Estimates from a network trained on simulations for possibly hypothetical materials.

Within ML-r²SCAN+U and HSE06, Cu2 O17 Ti8 (P-1, #2) is found to have a static permittivity of 24.9.

B1 F6 Ga1 In1 (C2, #5) was studied in ML-r²SCAN+U and HSE06, where its static permittivity equals 12.7.

Within ML-r²SCAN and r²SCAN+rVV10, diphosphorus trisulfide (Pnma, #62) is found to have a static permittivity of 31.9.

Within ML-r²SCAN and r²SCAN+rVV10, BiInSe3 (Cmc21) is found to have a static permittivity of 24.6.

Within ML-r²SCAN and PBEsol+U, CuZnScTe3 (C2/m) is found to have a static permittivity of 19.1.

ordered Sc0.875Al0.125N (R-3m, #166) was studied in ML-r²SCAN and HSE06, where its static permittivity equals 47.1.

Co2 F15 Ir1 Mg1 Rb3 (C2, #5) was studied in ML-r²SCAN+U and HSE06, where its static permittivity equals 6.42.

Within ML-r²SCAN, Ca1 O6 Pb1 Pt2 (Cmmm, #65) is found to have a static permittivity of 18.4.

Nb12 O33 Rb1 Ta1 (Pmmm, #47) was studied in ML-r²SCAN, where its static permittivity equals 40.9.

Within ML-r²SCAN+U and HSE06, F6 In1 K2 Mo1 (Pmmn, #59) is found to have a static permittivity of 12.0.

Within ML-r²SCAN+U and HSE06, ferrous pyrophosphate (P-1, #2) is found to have a static permittivity of 9.5.

Within ML-r²SCAN, CsLi(NH2)2 (P6222) is found to have a static permittivity of 8.8.

Within ML-r²SCAN+U and HSE06, Co1 Mn2 O13 Ta2 U2 (I4mm, #107) is found to have a static permittivity of 27.2.

Within ML-r²SCAN and r²SCAN+rVV10, K3NbS4 (P-43m) is found to have a static permittivity of 5.66.

Within ML-r²SCAN and PBEsol+U, cubic GaMo4S8 is found to have a static permittivity of 12.5.

ordered Sr0.5Ca0.5CuAs (P-3m1, #164) was studied in ML-r²SCAN, where its static permittivity equals 20.7.

Ca15 Hf1 O48 Sn16 (R3, #146) was studied in ML-PBEsol+U, where its static permittivity equals 15.7.

K1 Sc1 Se2 (R-3c, #167) was studied in ML-r²SCAN, where its static permittivity equals 13.8.

Within ML-r²SCAN+U, LaSm3O6 (Cm) is found to have a static permittivity of 17.2.

CaSi(PO4)2 (C2/m) was studied in ML-r²SCAN, where its static permittivity equals 8.9.

Au2 Mg1 O4 (P-1, #2) was studied in ML-r²SCAN, where its static permittivity equals 10.3.

Within ML-r²SCAN, Be1 Li1 P2 Sc1 (P3m1, #156) is found to have a static permittivity of 22.2.

Within ML-r²SCAN and r²SCAN+rVV10, Bi4 I3 Li8 Tl1 (C2, #5) is found to have a static permittivity of 15.6.

Within ML-r²SCAN, NiTeSe2 (P21) is found to have a static permittivity of 20.2.

Within ML-r²SCAN+U+rVV10 and HSE06, C1 F10 Mn3 O3 Sr2 (P-1, #2) is found to have a static permittivity of 7.8.

ZnGa2Te4 (P-42m) was studied in ML-r²SCAN and r²SCAN+rVV10, where its static permittivity equals 11.8.

Within ML-HSE06, scheelite-type cerium(IV) germanate is found to have a static permittivity of 22.0.

Within ML-r²SCAN and r²SCAN+rVV10, Al26 In1 P27 (F-43m, #216) is found to have a static permittivity of 9.5.

scandium dihydrogen phosphate (R3c, #161) was studied in ML-r²SCAN, where its static permittivity equals 5.18.

Within ML-r²SCAN, NaSb4F13 (I-4) is found to have a static permittivity of 16.8.

Within ML-r²SCAN and HSE06, Ag4 F12 Pt1 Ru1 (Cm, #8) is found to have a static permittivity of 6.9.

Mg2HfO4 (P4122) was studied in ML-r²SCANh, where its static permittivity equals 10.6.